# ML estimates for real and hypothetical materials (not calculations)

With ML-r²SCAN with HSE06 band edges, we obtain for antisite S on the Te sublattice in cubic Er2 S7 Te1 Zn5 (space group I-43m) (at the allowed chemical potentials that minimize its formation energy) (remark: further charges may be stable) an E_form (EF at midgap) of -0.1 eV.
Calculations on a substitutional Sn impurity at the Ge site in monoclinic Ge2 S4 Si1 (space group P2₁/c) (at the allowed chemical potentials that minimize its formation energy) with ML-r²SCAN+rVV10 with HSE06 band edges (remark: further charges may be stable) yield an E_form (EF at midgap) of 0.2 eV.
Calculations on a substitutional S impurity at the P site in trigonal Al1 P1 Si1 (space group P3m1) (at the allowed chemical potentials that minimize its formation energy) with ML-r²SCAN with HSE06 band edges (remark: further charges may be stable) yield an E_form (EF at midgap) of 0.1 eV.
With ML-r²SCAN with HSE06 band edges, we obtain for interstitial Sc in monoclinic S2 Sc1 (space group P2/c) (at the allowed chemical potentials that minimize its formation energy) (remark: further charges may be stable) an E_form (EF at midgap) of 2.6 eV.
Calculations on interstitial Al in rhombohedral ordered Ga₀.₅Al₀.₅F₃ (space group R-3) (at the allowed chemical potentials that minimize its formation energy) with ML-r²SCAN with HSE06 band edges (remark: further charges may be stable) yield an E_form (EF at midgap) of 0.8 eV.
With ML-r²SCAN with HSE06 band edges, we obtain for interstitial O in Li2CaTiO4 (space group I-42m) (in the growth that favours it most) (remark: further charges may be stable) an E_form (EF at midgap) of 2.1 eV.
With an ML model of the study of a defect (r²SCAN, against HSE06's band edges), we obtain for a substitutional Ag impurity at the Zn site in monoclinic ZnH₂C₄O₄ (space group C2/c) (remark: further charges may be stable) a defect formation energy at mid-gap under the most favorable growth conditions of 1.9 eV.
Calculations on a substitutional F impurity at the O site in tetragonal PTO (space group I4/m) (at the allowed chemical potentials that minimize its formation energy) with ML-r²SCAN with HSE06 band edges (remark: further charges may be stable) yield an E_form (EF at midgap) of -0.4 eV.